Estimates, from a fitted model

For each compound: ML-estimated Debye temperature θ_D [K]; ML-estimated compression modulus [GPa]; ML-estimated formation enthalpy [eV/atom]; ML-estimated thermal conductivity k [W/(cm K)]
Gd<sub>3</sub>Ir<sub>4</sub>Sn<sub>13</sub> | 240, 100, -0.55, 0.110
Cu<sub>16</sub>La<sub>7</sub> | 193, 63, -0.17, 0.202
Pt<sub>6</sub>Al<sub>32</sub>S<sub>21</sub> | 379, 91, -0.96, 0.093
Ba<sub>2</sub>NiZn<sub>2</sub>N<sub>2</sub>O<sub>2</sub> | 296, 87, -1.29, 0.0223
Nb<sub>20.4</sub>Ru<sub>5.7</sub>Ge<sub>3.84</sub>Si<sub>0.06</sub> | 410, 223, -0.34, 0.135
La<sub>0.4</sub>Sc<sub>0.6</sub>Ru<sub>4</sub>B<sub>12</sub> | 690, 248, -0.40, 0.157
Gd<sub>3</sub>HfAs<sub>5</sub> | 266, 88, -1.35, 0.059
SmCo₄B₄ | 581, 211, -0.46, 0.139